Estimates, from a fitted model

# ML-estimated bulk modulus [GPa]; ML-estimated θ_D [K]; ML-estimated formation enthalpy [eV/atom]
BiP$_{0.85}$Sb$_{0.15}$S$_{4}$, 29 203 -0.33
CaNi$_{2}$P$_{2}$O$_{8}$, 100 560 -2.42
Zn$_{2}$NiPb$_{2}$Se$_{2}$O$_{2}$ (I4/mmm), 63 190 -0.87
Ti$_{2.97}$Pd$_{0.03}$Al$_{1.1}$C$_{1.8}$, 160 733 -0.82
RbSc$_{3}$, 21 202 0.01
Eu$_{3}$Fe$_{5}$P$_{3}$F$_{9}$, 74 321 -2.50
Rb$_{12}$Fe$_{3}$Hg$_{2}$Br$_{20}$, 16 134 -1.55
Ca$_{2}$FeCoSeO$_{3}$, 90 344 -2.12
GePd2, 160 255 -0.55
GdO$_{2}$, 160 402 -3.28
Rb$_{7}$Na$_{10}$Pr$_{2}$CrF$_{26}$, 39 314 -3.21
Fe$_{1.65}$Mg$_{0.35}$TiO$_{4}$, 150 525 -2.42
FeGe(OLi)$_{6}$, 90 603 -2.09
PdIn$_{2}$ (Fm$\bar{3}$m), 90 220 -0.48
lanthanum difluoride (Fm$\bar{3}$m), 80 312 -3.93
Rb$_{2}$Mn(CO$_{3}$)$_{2}$, 51 339 -1.94
TlAlTe$_{2}$, 23 153 -0.52
Ti$_{1.007}$S$_{0.5}$O$_{1.5}$, 130 511 -2.79
Ba$_{2}$GeTe$_{2}$O$_{2}$, 38 187 -2.03
CeInO$_{3}$, 150 399 -2.90
Ta$_{0.21}$W$_{0.79}$B, 340 547 -0.49
Zn0.08Mn2.35Fe0.47Ca0.12Al1.98Si3O12, 180 723 -2.93
CaDy$_{2}$Al$_{2}$O$_{7}$, 190 605 -3.68
LiBiSeBr, 30 168 -0.91
Si$_{33}$H$_{20}$, 26 412 0.03
Eu$_{2}$Ta$_{1.9}$Nb$_{0.1}$O$_{7}$, 160 405 -3.36
Zn$_{0.67}$Fe$_{0.33}$Se, 56 249 -0.67
K2HgSe2 (Pbam), 20 150 -0.97
BNZr$_{2}$, 210 608 -1.42
Sr2Y(NiO2)4, 140 453 -2.19
MoRh$_{2}$S$_{6}$, 100 375 -0.62
FeAg3, 110 234 0.17